Compound; Symmetry; Case; Theory; Remark; Result
interface of In0.4375Ga0.5625As0.5625P0.4375 with AlAsSb (62.5% Sb) grown on GaSb(001); -; -; ML-HSE06 with spin–orbit coupling; -; estimated bandgap of In0.4375Ga0.5625As0.5625P0.4375 0.40 eV
AlF3; R-3c; substitutional hafnium impurity at the aluminum site; ML-r2SCAN with HSE06 band edges; further charges may be stable; donor level (+/0) below Ec 1.9 eV
MgNb4O9; I222; at a temperature of 300 K; ML-r2SCAN+U; -; percent of heat-carrying phonon scattering due to four-phonon processes 5.8
P-3m1 SrMg2As2(0001) covered by P212121 BaGeO3(001); -; -; ML-r2SCAN+rVV10; -; interface dipole -1.6 eV